Calculated results with some random noise added

crystal  symmetry  case  method  remark  result
zinc-blende CdTe  -  F on Te's site  approximate HSE06  -  ε(+1/-1) − E_V 2.15 eV
beta-Ga2O3  -  first-neighbour pair formed by a single Fe atom replacing Ga and a single Al atom replacing Ga  approximate HSE06  -  +1/0 level relative to the VBM 0.67 eV
diamond-cubic Ge  -  interstitial F atom with one Sn atom in place of a host Ge atom as its nearest neighbour  approximate HSE06  -  ε(+1/-1) − E_V -0.32 eV
ferroelectric orthorhombic HfO2  -  Al on Hf's site next to Ti on Hf's site  approximate HSE06  -  thermodynamic -1/-2 level above the valence band 4.2 eV
zinc-blende GaP  -  Mg_Ga-V_P complex  approximate HSE06  -  E(+2/0) − E_VBM 0.7 eV
cubic Y2O3  Ia-3  F_O-Hf_Y pair  approximate HSE06  -  transition level above valence band (+2/0) 5.09 eV
bixbyite In2O3  -  interstitial O  approximate HSE06  -  location of ε(+1/0) above the valence band edge 1.01 eV
hexagonal La2O3  -  Al on La's site next to Hf on La's site  approximate HSE06  -  E(+1/-1) − E_VBM 4.98 eV
α-quartz SiO2  P3221  Ge in place of one Si atom paired with a F_i interstitial  approximate HSE06  Ge_Si–F_i(+1) can rearrange into a lower defect; Ge_Si–F_i can rearrange into a lower defect  E(+1/0) − E_VBM 0.74 eV
4H-SiC  P63mc  Ti-on-Si substitution directly beside O on the C sublattice  approximate HSE06  -  thermodynamic +2/+1 level above the valence band 1.72 eV
monoclinic ZrO2  P21/c  La on Zr's site next to N on O's site  approximate HSE06  the host may rearrange around La_Zr–N_O(+4)  +4/+3 charge-state transition energy above the VBM 1.58 eV
α-Al2O3  R-3c  Mg on Al's site next to Ti on Al's site  approximate HSE06  -  +1/0 level relative to the VBM 0.62 eV
wurtzite GaN  -  B occupying one Ga site next to a single Mg atom replacing Ga  approximate HSE06  -  transition level above valence band (0/-1) 0.3 eV
2H-MoS2  P63/mmc  W on the Mo sublattice and substitutional N on the S site on neighbouring sites  approximate HSE06  -  0/-1 thermodynamic level (from VBM) 0.31 eV
wurtzite AlN  P63mc  Ge_Al-Li_Al pair  approximate HSE06  at or just beyond a band edge in HSE06  ε(-1/-3) − E_V 5.74 eV
rutile SnO2  -  nearest-neighbor pair of a H atom at an interstitial site and a vacant O site  approximate HSE06  the atom fills the vacancy  +3/+1 level relative to the VBM 1.48 eV
InGaZnO4  P2/m  complex of Al occupying one Zn site and Sn at a site normally held by Ga at nearest-neighbour separation, an ordered alloy  approximate HSE06  at or just beyond a band edge in HSE06  transition level above valence band (+2/0) 2.7 eV
silicon  -  substitutional B on the Si site with one Zn atom in place of a host Si atom as its nearest neighbour  approximate HSE06  -  0/-1 thermodynamic level (from VBM) 0.11 eV
h-BN  P63/mmc  Si-on-B substitution as a nearest neighbour of Al substituting for B  approximate HSE06  -  E(0/-1) − E_VBM 3.92 eV
zinc-blende ZnTe  -  P_Te-P_Te complex  approximate HSE06  -  transition level above valence band (0/-2) -0.39 eV
HfZrO4  Pc  complex of carbon on the oxygen site and a nitrogen atom occupying an oxygen site, an ordered alloy  approximate HSE06  a level of C_O–N_O may be missing  thermodynamic charge transition level (-1/-3) from the valence band 3.35 eV